Estimates for ideal, clean interfaces

- tetragonal Ba2PbO4(001)/orthorhombic Ag2SO4(001) interface: estimated r2SCAN+rVV10 work of separation 0.82 J/m²
- trigonal Ti6O(10-10)/orthorhombic ZrSi(001) interface: estimated r2SCAN+rVV10 work of separation 3.47 J/m²
- Pm-3m YMg(110) on Fm-3m Ni(100): estimated r2SCAN+rVV10 work of separation 3.61 J/m²
- Fd-3m MgRh2O4(100) on Pnma SrZrO3(010): estimated r2SCAN+rVV10 work of separation 2.36 J/m²
- cubic PbTe(100)/orthorhombic Ca2Ge(100) interface: estimated r2SCAN+rVV10 work of separation 0.81 J/m²
- cubic VH2(111)/cubic LaB6(111) interface: estimated r2SCAN+rVV10 work of separation 2.46 J/m²
- tetragonal TaRu(110)/cubic AlSb(100) interface: estimated r2SCAN+rVV10 (remark: this method failed a lab check: work of separation) work of separation 2.27 J/m²
- tetragonal TiAlN2(001) [rock salt (100)]/cubic NiAl(110) interface: estimated r2SCAN+rVV10 work of separation 2.39 J/m²
- I4/mmm WSi2(110) on R-3 MgTiO3(0001): estimated r2SCAN+rVV10 (remark: this method failed a lab check: work of separation) work of separation 0.94 J/m²
- hexagonal MnAs(10-10)/tetragonal Ga2Te5(101) interface: estimated r2SCAN+rVV10 (remark: this method failed a lab check: work of separation) work of separation 0.71 J/m²
- Bi(0001)–LaGaO3(100) (orthorhombic perovskite structure) interface: estimated r2SCAN+rVV10 (remark: this method failed a lab check: a work of adhesion's change between two substrates) work of separation 0.45 J/m²
- Mg(0001) on Al2O3(100) (β-gallia structure): estimated r2SCAN+rVV10 (remark: this method failed a lab check: a work of adhesion's change between two substrates) work of separation 0.33 J/m²
- hexagonal AlN(10-10)/trigonal MgCl2(0001) interface: estimated r2SCAN+rVV10 work of separation 0.32 J/m²
- tetragonal Nb4O5(100)/tetragonal Mo5Si3(110) interface: estimated r2SCAN+rVV10 work of separation 3.71 J/m²
- orthorhombic Cu2GeTe3(121)/cubic LaRu2(111) interface: estimated r2SCAN+rVV10 work of separation 2.54 J/m²
- cubic LaSn3(111)/trigonal BaMg2As2(0001) interface: estimated r2SCAN+rVV10 (remark: this method failed a lab check: work of separation) work of separation 0.81 J/m²
- rhombohedral SrZrN2(10-14)/hexagonal ZnO(10-10) interface: estimated r2SCAN+rVV10 work of separation 1.48 J/m²
- tetragonal TaRu(101)/cubic Na3OCl(100) interface: estimated r2SCAN+rVV10 (remark: this method failed a lab check: work of separation) work of separation 2.42 J/m²
- rhombohedral CuInO2(11-20)/hexagonal SrAs(10-10) interface: estimated r2SCAN+rVV10 work of separation 1.6 J/m²
- P4mm BaTiO3(100) on R-3m Sr2NI(11-20): estimated r2SCAN+rVV10 work of separation 1.5 J/m²
- Ce(001)–PbF2(110) (fluorite structure) interface: estimated r2SCAN+rVV10 (remark: this method failed a lab check: a work of adhesion's change between two substrates) work of separation 2.47 J/m²
- C2/m TaAs2(10-1) on Fm-3m TaC(100): estimated r2SCAN+rVV10 work of separation 1.09 J/m²
- tetragonal TaMoN(001)/orthorhombic Hf3AlN(001) interface: estimated r2SCAN+rVV10 work of separation 2.7 J/m²
- orthorhombic Y4C5(100)/cubic Rh(100) interface: estimated r2SCAN+rVV10 work of separation 2.86 J/m²